Properties predicted by machine learning for real and hypothetical materials:

Mg4HgSe5 in I-4; ML-r2SCAN and r2SCAN+rVV10; static relative permittivity: 9
amorphous Y$_{41}$As$_{30}$Te$_{20}$Se$_{9}$ (at.%); ML-r2SCAN+rVV10 (remark: a learned potential made the glass); E-modulus: 52 GPa
SrCaSi (100) [Pnma]/BaSe (100) [Fm-3m] stack; ML-r2SCAN+rVV10 with HSE06 band edges; band offset VBM(SrCaSi) − VBM(BaSe): 2.2 eV
copper nickel titanium oxide (CuNiTiO4) in Imma, #74; ML-r2SCAN+U; shear modulus: 63 GPa
amorphous Ge42Te7Se51; ML-r2SCAN+D3 (remark: a learned potential made the glass); energy of formation (E$_{form}$): -0.1 eV per atom
RbRaPSe$_{4}$ in No. 11; ML-r2SCAN+rVV10; effective mass of a hole (m*$_{h}$): 1.0 mₑ
BaB2V8 in P21/c; ML-HSE06 hybrid DFT; estimated bandgap: 0.0 eV
Y$_{2}$Lu$_{6}$Sc$_{3}$AlGa$_{4}$O$_{24}$ in No. 53; ML-HSE06 hybrid DFT; estimated bandgap: 5.6 eV
CaZr$_{2}$Zn$_{9}$ in No. 123; ML-r2SCAN meta-GGA; estimated bandgap: 0.0 eV
Cd (0001)/rock salt-structured NaF (001); ML-r2SCAN+rVV10 (remark: this method failed a lab check); work of separation W$_{sep}$: 0.3 J m-2
CuZrHfO$_{5}$ in No. 19; ML-r2SCAN and HSE06; static relative permittivity: 20
Ag3CrF6 in I4/mmm; ML-r2SCAN+U; CBM effective mass: 0.6 mₑ